According to ML-r2SCAN meta-GGA, Bi8Te4Cd (#202) has a total magnetic moment per atom of 0.00 μ_B/atom.